The following values are all machine-learning estimates of the named functional's results, rather than calculations or measurements. Some random noise has been added.

ML-estimated hybrid DFT (HSE06) association energy (neutral defects, positive if bound) for Be on Ge's site next to vanadium on Ge's site in zinc-blende SiGe (F-43m, an ordered alloy): 1.08 eV.
This section concerns 1L-WS₂ containing an added Ag atom on top of the layer and Te on the S sublattice as nearest neighbours (remark: all defects neutral), whose pair binding energy in ML-estimated hybrid DFT (HSE06) is 0.32 eV.
The ML-estimated hybrid DFT (HSE06) result for the Eb (positive if bound) for neutral defects of a Bi–Pt defect pair (Bi(O)–Pt(Be)) in bromellite (BeO) is 7.5 eV.
The entry for a substitutional antimony impurity at the gallium site complexed with a substitutional silver impurity at the gallium site in 3C-GaP records the ML-estimated hybrid DFT (HSE06) E_bind (energy cost of separating the pair) for neutral defects as 2.5 eV.
ML-estimated DFT (r2SCAN) segregation energy (energy change on moving the dopant from inside the semiconductor to its most stable interface site) for the WGe₂ (MoSi2 type)/Si(111) interface with the Fe interstitial (remark: an idealized interface): -2.01 eV.
Entry for a layer of Rh(001) on a substrate of ZnGa₂O₄(001) (spinel type) with 5.8 atoms/nm² of H sandwiched between them (remark: not checked against measurements): ML-estimated DFT (r2SCAN) work of adhesion (energy per area to part the interface into relaxed surfaces, leaving the impurity where the energy is lower) = 0.9 J/m^2.
We report the ML-estimated DFT (r2SCAN) best-site segregation energy for the LaSi₂/SiGe(100) heterointerface hosting the B-on-Si substitution (remark: an idealized interface) as -0.8 eV.
The predicted dopant segregation energy for In on the Si sublattice where a-Nb₀.₉Ti₀.₁O₂.₄₅ meets SiGe(100) (remark: an idealized interface; a learned potential made the glass), using ML-estimated DFT (r2SCAN), is about 0.1 eV.
If you need the binding energy (positive if they attract) (between neutral defects) for a complex of Br replacing P and Br replacing P in 3C-GaP, ML-estimated hybrid DFT (HSE06) gives 0.22 eV.
The ML-estimated hybrid DFT (HSE06) number for the association energy (energy released on pairing) for neutral pair from neutral constituents of the iron-aluminum pair ($\mathrm{Fe_{i}}$–$\mathrm{Al_{i}}$) in diamond-cubic Ge (Fd$\bar{3}$m) is 1.9 eV.
We consider F at a substitutional site paired with Zr at an interstitial site in Si, for which the ML-estimated hybrid DFT (HSE06) binding energy (positive if they attract) (between neutral defects) is 2.8 eV.
For the segregation energy (negative when the best interface site is more stable than a site inside the semiconductor) of As on the Si sublattice at the plane of contact between ScCu and Si(100) (remark: an idealized interface), ML-estimated DFT (r2SCAN) yields -0.44 eV.
We consider a nearest-neighbor N_{Ge}–Al_{i} pair in zinc-blende SiGe (#216, an ordered alloy), for which the ML-estimated hybrid DFT (HSE06) pair binding energy (neutral defects, positive = bound) is 3.2 eV.
Property: work of separation; system: the Sn(100)-on-TaSi₂(101̄1) (C40 type) interface carrying 11.7 atoms/nm² of Mg (remark: not checked against measurements); ML-estimated DFT (r2SCAN) value: 1.2 J/m^2.
For a system consisting of Rh(001) on Ti₂N(111) (anti-rutile type) with O at an areal density of 10.1 nm^-2 trapped beneath the film (remark: this method has passed no lab check, and failed one on pairs that react), the ML-estimated r2SCAN+rVV10 relaxed separation energy per unit area is 1.29 J/m^2.
[ML-estimated DFT (r2SCAN)] The impurity-modified work of separation for a layer of Ni(001) on a substrate of MgTiO₃(101̄4) (ilmenite type) with S impurities at 6.7e14 cm⁻² sandwiched between them (remark: not checked against measurements) is 0.0 J/m^2.
